Estimated by a model fitted to DFT

| Formula | Space group | System | Functional | Remark | Result |
|---|---|---|---|---|---|
| tungstenite (WS2) | P63/mmc | complex of O substituting for S and a Cu_i interstitial | ML-predicted HSE06 | shallow levels aren't counted | ε(0/-1) measured down from the conduction band edge 0.05 eV |
| sphalerite-type CdTe | - | Cd_Te-N_i complex | estimated HSE06 | - | binding energy of the complex formed via Cd_Te(+2) + N_i(0) → Cd_Te–N_i(+2) 0.82 eV |
| wurtzite GaN | - | Cr atom at an interstitial site beside Y at a Ga site | surrogate HSE06 | - | binding energy associated with Y_Ga(0) + Cr_i(0) → Y_Ga–Cr_i(0) 0.32 eV |
| cuprite (Cu2O) | - | P on O's site next to Si on O's site | ML-HSE06 | shallow levels aren't counted | transition level for 0/-1 relative to the VBM 1.08 eV |
| HfO2 | Pca21 | nearest-neighbour pair of Te at a site normally held by O and the Sn-on-Hf substitution | ML-HSE06 | shallow levels aren't counted | distance of the 0/-2 level below the conduction band 1.43 eV |
| cubic CeO2 | - | C occupying one Ce site paired with As occupying one Ce site at nearest-neighbour distance | ML-HSE06 | - | fixed-charge binding energy for As_Ce(-1) + C_Ce(-2) → As_Ce–C_Ce(-3) 1 eV |
| silicon | - | Ni on Si's site next to interstitial H | ML-HSE06 | - | binding energy (positive if they attract) (Fermi level at the valence band's top) 0.85 eV |
| zincite (ZnO) | - | 1NN complex of one Te atom in place of a host O atom with the C_Zn substitutional defect | ML-estimated HSE06 | - | binding energy (positive if they attract) (between neutral defects) 1.52 eV |
| germanium | - | Pt-on-Ge substitution as a nearest neighbour of substitutional Al on the Ge site | surrogate HSE06 | - | binding energy (positive if they attract) (Al_Ge(-1) + Pt_Ge(0) → Al_Ge–Pt_Ge(-1)) 0.41 eV |
| bixbyite In2O3 | - | 1NN complex of an empty O lattice site with substitutional Be on the In site | ML-HSE06 | - | charge-neutral pair binding energy 3.12 eV |
| 3C-SiC | - | Nb on the Si site paired with a Si vacancy [-1] | ML-estimated HSE06 | - | rate-limiting migration barrier 4.79 eV |
| monoclinic ZrO2 | P21/c | 1NN complex of Ta on the Zr sublattice with Ti at a site normally held by Zr | estimated HSE06 | shallow levels aren't counted | location of ε(+1/0) above the valence band edge 3.51 eV |
| wurtzite AlN | - | extra Cl atom between lattice sites next to the Sc-on-Al substitution | ML-predicted HSE06 | - | binding energy of the -1 complex 0.69 eV |
| antiferrodistortive SrTiO3 | - | H atom at an interstitial site beside a Fe atom at an interstitial site | ML-predicted HSE06 | shallow levels aren't counted | ε(+2/+1) − E_V 3.16 eV |
| α-quartz SiO2 | P3221 | Cu at a Si site paired with a N_i interstitial | ML-predicted HSE06 | shallow levels aren't counted | transition level for +2/+1 relative to the VBM 0.65 eV |
| α-Al2O3 | - | lithium on the aluminum site beside carbon substituting for aluminum | ML-estimated HSE06 | shallow levels aren't counted | transition level for 0/-1 relative to the VBM 1.48 eV |